Estimates for ideal, clean interfaces

Task: estimate the ML-r²SCAN+rVV10 result for NbP(101)/TiO(201).
Answer: W_sep 2.75 J m⁻²

Q: What does ML-r²SCAN+rVV10 give for ScSi(001)/Ti5Si4(001)?
A: The W_sep is 2.71 J m⁻².

Task: estimate the ML-r²SCAN+rVV10 result for Mn2Au(103)/Sn(110).
Answer: W_sep 1.87 J m⁻²

Task: estimate the ML-r²SCAN+rVV10 result for Cu(111)/NbGa3(112).
Answer: W_sep 2.94 J m⁻²

Q: What does ML-r²SCAN+rVV10 give for TlInTe2(100)/AlPO4(0001)?
A: The W_sep is 0.39 J m⁻².

Task: estimate the ML-r²SCAN+rVV10 result for diamond-type C(110) with a Ga(010) overlayer (remark: this method failed its lab check).
Answer: W_sep 3.19 J m⁻²

Q: What does ML-r²SCAN+rVV10 give for AgInO2(01-12)/BeO2H2(001)?
A: The W_sep is 1.11 J m⁻².

Task: estimate the ML-r²SCAN+rVV10 result for TaTe4(100)/Al(111).
Answer: W_sep 0.62 J m⁻²

Task: estimate the ML-r²SCAN+rVV10 result for Fm-3m TiC(100) on I4/mmm Bi2O2Te(101) (remark: this method failed a lab check: work of separation).
Answer: W_sep 0.66 J m⁻²

Q: What does ML-r²SCAN+rVV10 give for BAs(100)/RuSi(100)?
A: The W_sep is 3.29 J m⁻².

Task: estimate the ML-r²SCAN+rVV10 result for YCu5(10-10)/Ag3Sn(100).
Answer: W_sep 2.22 J m⁻²

Q: What does ML-r²SCAN+rVV10 give for V(111)/Ar(111) (remark: this method failed a lab check: work of separation)?
A: The W_sep is 0.13 J m⁻².